the GaAs(110)/TiP interface was studied in ML-r2SCAN with HSE06 band edges (remark: this method failed a lab check), where its n-type barrier height equals 0.59 eV. the c-BN(110)/TaS₂ interface was studied in ML-r2SCAN with HSE06 band edges (remark: this method failed a lab check), where its n-type barrier height equals 3.38 eV. the GaAs(110)/Nb₃Pb interface was studied in ML-r2SCAN with HSE06 band edges (remark: this method failed a lab check), where its n-type barrier height equals 0.61 eV. Within ML-r2SCAN with HSE06 band edges, the β-Ga₂O₃(100)/Sc₅Si₃ interface (remark: this method failed a lab check) is found to have an n-type barrier height of 0.03 eV. Rh2Sn on GaAs(001) was studied in ML-r2SCAN with HSE06 band edges (remark: this method failed a lab check), where its n-type barrier height equals 0.71 eV. PdSb2 on GaN(0001) was studied in ML-r2SCAN with HSE06 band edges (remark: this method failed a lab check), where its n-type barrier height equals 0.79 eV. Within ML-r2SCAN with HSE06 band edges, PtSn on Si(001) (remark: this method failed a lab check) is found to have an n-type barrier height of 0.70 eV. Within ML-r2SCAN with HSE06 band edges, YIr on In2AsP(110) (remark: this method failed a lab check) is found to have an n-type barrier height of -0.23 eV. Within ML-r2SCAN with HSE06 band edges, the ZnO(0001̄)/TaNi₂ interface (remark: this method failed a lab check) is found to have an n-type barrier height of 0.22 eV. the ZnO(0001̄)/Zr₃Ga₂ interface was studied in ML-r2SCAN with HSE06 band edges (remark: this method failed a lab check), where its n-type barrier height equals 0.00 eV. Within ML-r2SCAN with HSE06 band edges, the GaP(100)/HfNi₂Ga interface (remark: this method failed a lab check) is found to have an n-type barrier height of 1.06 eV. Within ML-r2SCAN with HSE06 band edges, the CdTe(001)/LaB₆ interface (remark: this method failed a lab check) is found to have an n-type barrier height of 0.31 eV. Within ML-r2SCAN with HSE06 band edges, the H-terminated diamond(100)/Ta₂Si interface (remark: this method failed a lab check) is found to have an n-type barrier height of 4.86 eV. the ZnO(0001)/NbPd₃ interface was studied in ML-r2SCAN with HSE06 band edges (remark: this method failed a lab check), where its n-type barrier height equals -0.54 eV. Within ML-r2SCAN with HSE06 band edges, the BAs(001)/Ti₂In₅ interface (remark: this method failed a lab check) is found to have an n-type barrier height of 1.18 eV. the α-Ga₂O₃(112̄0)/CrSi interface was studied in ML-r2SCAN with HSE06 band edges (remark: this method failed a lab check), where its n-type barrier height equals 0.32 eV. YCu2 on H-terminated diamond(001) was studied in ML-r2SCAN with HSE06 band edges (remark: this method failed a lab check), where its n-type barrier height equals 3.42 eV. the AlGaN₂(0001)/Ti₅Sn₃ interface was studied in ML-r2SCAN with HSE06 band edges (remark: this method failed a lab check), where its n-type barrier height equals 0.94 eV. the O-terminated diamond(110)/LaZn₄ interface was studied in ML-r2SCAN with HSE06 band edges (remark: this method failed a lab check), where its n-type barrier height equals 3.58 eV. Within ML-r2SCAN with HSE06 band edges, the ZnO(0001̄)/Li interface (remark: this method failed a lab check) is found to have an n-type barrier height of -0.33 eV. Within ML-r2SCAN with HSE06 band edges, the 4H-SiC(0001̄)/MgCu₂ interface (remark: this method failed a lab check) is found to have an n-type barrier height of 1.85 eV. Within ML-r2SCAN with HSE06 band edges, Cu2Sb on diamond(110) (remark: this method failed a lab check) is found to have an n-type barrier height of 4.11 eV. the β-Ga₂O₃(001)/CrB interface was studied in ML-r2SCAN with HSE06 band edges (remark: this method failed a lab check), where its n-type barrier height equals 0.41 eV. the O-terminated diamond(100)/La₃In interface was studied in ML-r2SCAN with HSE06 band edges (remark: this method failed a lab check), where its n-type barrier height equals 4.07 eV. Within ML-r2SCAN with HSE06 band edges, CoSi2 on GaN(10-10) (remark: this method failed a lab check) is found to have an n-type barrier height of 0.76 eV. Within ML-r2SCAN with HSE06 band edges, the β-Ga₂O₃(001)/Ti₂AlC interface (remark: this method failed a lab check) is found to have an n-type barrier height of -0.17 eV. Within ML-r2SCAN with HSE06 band edges, the InGaAs₂(001)/LaPd₅ interface (remark: this method failed a lab check) is found to have an n-type barrier height of -0.10 eV. the SiGe(100)/WGe₂ interface was studied in ML-r2SCAN with HSE06 band edges (remark: this method failed a lab check), where its n-type barrier height equals 0.72 eV. the AlN(101̄0)/YRh interface was studied in ML-r2SCAN with HSE06 band edges (remark: this method failed a lab check), where its n-type barrier height equals 2.58 eV. Within ML-r2SCAN with HSE06 band edges, PdCu on Si(110) (remark: this method failed a lab check) is found to have an n-type barrier height of 0.58 eV. Within ML-r2SCAN with HSE06 band edges, the AlN(0001)/La₂Sn₅ interface (remark: this method failed a lab check) is found to have an n-type barrier height of 2.27 eV. the ZnO(101̄0)/Co₃B interface was studied in ML-r2SCAN with HSE06 band edges (remark: this method failed a lab check), where its n-type barrier height equals -0.03 eV.